Output of a DFT surrogate for known or invented materials

[ML-DFT (r2SCAN)] Zr₂O(CrO₄)₃ in P2₁/m, monoclinic: static relative permittivity = 12.7
[ML-DFT (r2SCAN)] a-B₀.₆₇Y₀.₃₃Ox (remark: a learned potential made the glass): low-frequency dielectric constant = 8.9